{"compound": "Ru", "space_group": "P63/mmc", "system": "dilute Cu solute", "method": "ML-r2SCAN", "ΔH_sol (elemental solute reference) [eV]": 0.90}
{"compound": "face-centered cubic Rh", "system": "dilute Au impurity", "method": "ML-r2SCAN", "ΔH_sol (elemental solute reference) [eV]": 0.79}
{"compound": "Ag", "space_group": "Fm3̄m, No. 225", "system": "dilute Zr impurity", "method": "ML-r2SCAN", "ΔH_sol (elemental solute reference) [eV]": 0.39}
{"compound": "Co", "space_group": "Im3̄m, No. 229", "system": "dilute Pd impurity", "method": "ML-r2SCAN", "ΔH_sol (elemental solute reference) [eV]": 0.57}
{"compound": "Sn", "space_group": "Fd-3m", "system": "dilute Sc solute", "method": "ML-r2SCAN", "ΔH_sol (elemental solute reference) [eV]": 0.49}
{"compound": "W", "space_group": "Im3̄m, No. 229", "system": "dilute Cu impurity", "method": "ML-r2SCAN", "ΔH_sol (elemental solute reference) [eV]": 1.63}
{"compound": "Ga", "space_group": "Fm-3m", "system": "dilute V solute", "method": "ML-r2SCAN", "ΔH_sol (elemental solute reference) [eV]": -0.36}
{"compound": "Fe", "space_group": "P4₁32, No. 213", "system": "dilute Ge impurity", "method": "ML-r2SCAN", "ΔH_sol (elemental solute reference) [eV]": -0.39}
{"compound": "Re", "space_group": "P6₃/mmc, No. 194", "system": "dilute Mn impurity", "method": "ML-r2SCAN", "ΔH_sol (elemental solute reference) [eV]": 0.22}
{"compound": "Bi", "space_group": "R3̄m, No. 166", "system": "dilute Ga impurity", "method": "ML-r2SCAN+rVV10", "ΔH_sol (elemental solute reference) [eV]": 0.59}
{"compound": "Zn", "space_group": "Fm-3m", "system": "dilute Sr solute", "method": "ML-r2SCAN", "ΔH_sol (elemental solute reference) [eV]": 1.08}
{"compound": "body-centered cubic Ta", "system": "dilute Ca impurity", "method": "ML-r2SCAN", "ΔH_sol (elemental solute reference) [eV]": 3.01}
{"compound": "fcc Pd", "system": "dilute Sn impurity", "method": "ML-r2SCAN", "ΔH_sol (elemental solute reference) [eV]": -2.04}
{"compound": "body-centered cubic Nb", "system": "dilute S impurity", "method": "ML-r2SCAN", "ΔH_sol (elemental solute reference) [eV]": -0.95}
{"compound": "La", "space_group": "P63/mmc", "system": "dilute Si solute", "method": "ML-r2SCAN", "ΔH_sol (elemental solute reference) [eV]": -1.04}
{"compound": "Au", "space_group": "Fm-3m", "system": "dilute Hf solute", "method": "ML-r2SCAN", "ΔH_sol (elemental solute reference) [eV]": -1.80}
{"compound": "P", "space_group": "P63/mmc", "system": "dilute B solute on P's site", "method": "ML-r2SCAN+rVV10", "ΔH_sol (elemental solute reference) [eV]": 0.98}
{"compound": "Hf", "space_group": "Im3̄m, No. 229", "system": "dilute Bi impurity", "method": "ML-r2SCAN", "ΔH_sol (elemental solute reference) [eV]": -0.33}
{"compound": "fcc Al", "system": "dilute V impurity", "method": "ML-r2SCAN", "ΔH_sol (elemental solute reference) [eV]": -0.74}